Estimated by a model fitted to DFT

Crystal; Space group; System; Functional; Binding energy (isolated defects minus complex) for (Mo_{Hf}-Cuᵢ)⁻³ formed from Mo_{Hf}⁻² + Cuᵢ⁻¹ [eV]
monoclinic HfO2; P21/c; Mo on Hf's site next to interstitial Cu; ML-estimated HSE06; 0.63